Crystal, Space group, System, Functional, Result
TiFe3C, Pm-3m, (100) surface, ML-RPBE, E_ads(S) from RPBE -2.8 eV
SnCo2Hf2Te(001) slab, P-4m2, -, an ML model of the study of adsorption in HSE06+D4 (starting from r2SCAN+rVV10's structures), CO adsorption energy (HSE06+D4) -2.7 eV
Sn4Pd2La(101) slab, Fmm2, -, ML-r²SCAN, E_ads of NH3 (r2SCAN) -1.0 eV
Y2Ge3Te6(0001) slab, R-3m, -, ML-RPBE, E_ads(O) from RPBE 1.8 eV
Bi2HfTm(112) slab, I4_1/amd, -, ML-RPBE, E_ads(O) from RPBE -2.2 eV
Ti3Te3S(30-31) slab, P6_3/m, -, ML-RPBE, E_ads(H) from RPBE -0.3 eV
Ru3Hg3ScEr12(110) slab, I-43m, -, "ML-BEEF-vdW, on RPBE's structures", BEEF-vdW hydrogen adsorption energy E_ads -0.9 eV
Hf2CuSb3, P-4m2, (110) surface, ML-r²SCAN, E_ads of CO (r2SCAN) -1.5 eV
TlAg5Y6(201) slab, Cmmm, -, ML-RPBE, OH adsorption energy (RPBE) -2.1 eV
PbPt2Y2Sm3(001) slab, P-42m, -, ML-RPBE, E_ads(C) from RPBE 2.0 eV
Mg2Al, I4/mmm, (110) surface, ML-RPBE, E_ads(C) from RPBE 2.8 eV
Bi2Ni2Nd(113) slab, P4/nmm, -, ML-RPBE, E_ads(H) from RPBE -0.3 eV
Mn3VC2Pb2(0001) slab, P3m1, -, an ML model of the study of adsorption in HSE06+D4 (starting from r2SCAN's structures), HSE06-D4 E_ad of N -0.2 eV
Ge3Se4(01-12) slab, R-3m, -, an ML model of the study of adsorption in HSE06 (starting from r2SCAN's structures), HSE06 adsorption energy of S 0.4 eV
GaAlP2, R3m, (0001) surface, an ML model of the study of adsorption in HSE06+D4 (starting from r2SCAN+rVV10's structures), HSE06-D4 E_ad of O 0.4 eV
Ti3La2O8I2(100) slab, Pbcn, -, ML-r²SCAN, H adsorption energy (r2SCAN) 0.5 eV
Al3Sc4Zr3N2(001) slab, I4/mmm, -, ML-r²SCAN, O adsorption energy (r2SCAN) -2.3 eV
Y2N(001) slab, P4_2/mnm, -, ML-r²SCAN, Cl adsorption energy (r2SCAN) -3.7 eV
CaIrO3, Pnma, (010) surface, an ML model of the study of adsorption in HSE06 (starting from r2SCAN's structures), HSE06 adsorption energy of Cl -0.8 eV
SiOs5, Cmmm, (100) surface, an ML model of the study of adsorption in HSE06 (starting from r2SCAN+rVV10's structures), HSE06 adsorption energy of O -0.2 eV
ZrYSb(110) slab, I4/mmm, -, ML-r²SCAN, O adsorption energy (r2SCAN) -3.4 eV
NiLu2O4(041) slab, Pbam, -, ML-RPBE, E_ads(O) from RPBE 1.6 eV
LaSn, Cmcm, (010) surface, ML-RPBE, E_ads(O) from RPBE -1.6 eV
CdZrO3, R-3, (0001) surface, an ML model of the study of adsorption in HSE06 (starting from r2SCAN's structures), HSE06 adsorption energy of F 2.4 eV
Sr2DyTaO6, P21/c, (20-1) surface, ML-RPBE, E_ads(O) from RPBE 1.8 eV
Ga4GeAs3(211) slab, I-42m, -, ML-RPBE, CH3 adsorption energy (RPBE) 0.4 eV
Zr2N2Se(0001) slab, P-3m1, -, ML-r²SCAN, O adsorption energy (r2SCAN) 1.4 eV
ScO(IO3), Pnma, (100) surface, an ML model of the study of adsorption in HSE06+D4 (starting from r2SCAN's structures), HSE06-D4 E_ad of H 0.1 eV
Ca5Th5Al3V2H10, P21/c, (10-1) surface, an ML model of the study of adsorption in HSE06+D4 (starting from r2SCAN's structures), HSE06-D4 E_ad of O -2.8 eV
Ba4SbN(110) slab, C2/c, -, ML-RPBE, E_ads(N) from RPBE -0.2 eV
V2FeSe4(001) slab, C2/m, -, "ML-BEEF-vdW, on RPBE's structures", BEEF-vdW nitrogen adsorption energy E_ads 1.0 eV
ZnLiSbO4(101) slab, Imma, -, ML-RPBE, E_ads(Cl) from RPBE 0.2 eV